Surrogate-model predictions

ML-DFT-HSE06 run on alpha-quartz silica, Cu–Te defect pair (Cu_{i}–Te_{O}) finished: complex binding energy (isolated defects minus complex) for neutral defects = 1.2 eV
ML-estimated DFT-HSE06 run on 2H-tungsten diselenide [P63/mmc], Ga–F defect pair (Ga_{W}–F_{Se}) finished: complex binding energy (isolated defects minus complex) for neutral defects = 1.87 eV